| crystal | symmetry | system | method | remark | result |
|---|---|---|---|---|---|
| tetragonal OsHg2Rb2KO5 | I4/mmm, No. 139 | - | ML-DFT (r2SCAN) | without LO-TO splitting | highest phonon wavenumber at q = 0 (without LO–TO splitting) 822 1/cm |
| WSi on amorphous ZrO2 with 2 O/nm² between them | - | - | ML-DFT (r2SCAN) | a learned potential made the glass; this method failed a lab check | effective workfunction Φ_eff 4.2 eV |
| amorphous Hf0.6Al0.4O1.8 on monolayer WSe2 | - | - | ML-r²SCAN with hybrid band edges | a learned potential made the glass; this method failed a lab check | ΔE_c (Hf0.6Al0.4O1.8 relative to WSe2) 1.6 eV |
| rhombohedral Hf4C3 | R-3m, No. 166 | - | ML-DFT (r2SCAN) | - | plasma frequency ω_p 3.2 eV |
| LiSr4CeCd4As7 | R3m | - | ML-DFT (r2SCAN) | - | ion-clamped dielectric constant (r²SCAN) 12 |
| FrNa(OH)2 | P21/m | - | ML-DFT (r2SCAN) | - | formation energy from the elements -1.4 eV/atom |
| orthorhombic GaMg2SbN4 | Pmn21, No. 31 | interstitial H | ML-hybrid DFT (HSE06) | further charges may be stable | E(+/0) - E_VBM 2.6 eV |
| cubic PbB12H12 | I23, No. 197 | - | ML-DFT (r2SCAN) | - | ion-clamped dielectric constant (r²SCAN) 3.3 |
| Zr2ZnAs | P21/m | (12-1) surface | ML-DFT (r2SCAN) | - | electron work function 4.0 eV |
| SrGa2Se2S2 | Cccm | - | ML-hybrid DFT (HSE06) | - | high-frequency dielectric constant ε_∞ 5.2 |
| orthorhombic InPO4 | Cmcm, No. 63 | F incorporated on the O sublattice, growth conditions giving the lowest defect formation energy | ML-r²SCAN with HSE06 band edges | further charges may be stable | formation energy for E_F in the middle of the band gap -0.3 eV |
| Fm-3m Al(100) on I-42d MgSiAs2(100) | - | - | ML-r²SCAN+rVV10 with HSE06 band edges | this method failed a lab check | barrier height Φ_Bn 0.8 eV |
| tetragonal Zn2Pt4ZrMg | P4/mmm, No. 123 | (001) surface plane | ML-r²SCAN+rVV10 | - | surface energy 1.9 J/m^2 |
| TiN(001)–LaScO3(010) (orthorhombic perovskite type) interface | - | - | ML-r²SCAN+rVV10 with HSE06 band edges | - | barrier height Φ_Bn 2.1 eV |
| orthorhombic Ag2PdBa5O | Cmc21, No. 36 | (100) surface plane | ML-DFT (r2SCAN) | - | electron work function 2.3 eV |
| Al(111)–Nb2C(01−12) (anti-CdI2 type) interface | - | - | ML-r²SCAN+rVV10 | this method failed a lab check | interfacial cleavage energy 3.3 J/m^2 |
| monoclinic Nb2Eu2O7 | C2/m, No. 12 | - | ML-hybrid DFT (HSE06) | - | estimated band gap E_g 1.4 eV |
| amorphous Sn0.7La0.3O1.59N0.18 on 4H-SiC | - | - | ML-r²SCAN with hybrid band edges | a learned potential made the glass; this method failed a lab check | ΔE_c (Sn0.7La0.3O1.59N0.18 relative to 4H-SiC) -1.4 eV |
| tetragonal Cu2Ni9Cr | P4/mmm, No. 123 | - | ML-DFT (r2SCAN) | - | plasma frequency ω_p 3.8 eV |
| Pd2Si2Sb | P4/mbm | - | ML-DFT (r2SCAN) | - | plasma frequency ω_p 5.6 eV |
| interface of AlSb0.25As0.75 with In0.5Al0.5As0.3125P0.6875 on a (001) InP substrate | - | - | ML-HSE06 + spin-orbit coupling | this method failed a lab check | ΔE_c (In0.5Al0.5As0.3125P0.6875 relative to AlAs0.75Sb0.25) 0.0 eV |
| Os(0001) on LaOBr(001) (matlockite structure) | - | - | ML-r²SCAN+rVV10 with HSE06 band edges | - | barrier height Φ_Bn 1.7 eV |
| orthorhombic ordered Mg0.5Zn0.5Se | Pmn21, No. 31 | Co incorporated on the Mg sublattice | ML-r²SCAN+rVV10 with HSE06 band edges | further charges may be stable | E(0/-) - E_VBM 2.8 eV |
| triclinic C14H13N5O2S | P-1, No. 2 | - | ML-r²SCAN+rVV10 | - | estimated band gap E_g 2.5 eV |
| orthorhombic Al2Ra3P4 | Pnma, No. 62 | (101) surface plane, from the bulk band edges | ML-hybrid DFT (HSE06) | - | E_vac − E_VBM 3.0 eV |
| orthorhombic ScS2H | Pnma, No. 62 | - | ML-r²SCAN+rVV10 | - | estimated band gap E_g 2.2 eV |
| monoclinic La2SrF8 | C2/m, No. 12 | - | ML-hybrid DFT (HSE06) | - | estimated band gap E_g 9.1 eV |
| S in the Pd matrix (T = 650 K) | - | - | ML-DFT (r2SCAN) | - | grain boundary segregation free energy -1.1 eV |
| tetragonal MoSnCrS6 | P42nm, No. 102 | - | ML-r²SCAN+U | without LO-TO splitting | highest phonon wavenumber at q = 0 (without LO–TO splitting) 404 1/cm |
| orthorhombic TmLiSiO4 | Pnma, No. 62 | (102) surface plane | ML-DFT (r2SCAN) | 4f levels left out | E_vac − E_VBM 6.0 eV |
| CaTe2 | Pa-3 | - | ML-DFT (r2SCAN) | - | ion-clamped dielectric constant (r²SCAN) 6.6 |
| face-centered cubic Au(110)/rhombohedral Bi2Te3(0001) interface | - | - | ML-r²SCAN+rVV10 with HSE06 band edges | this method failed a lab check | barrier height Φ_Bn -0.7 eV |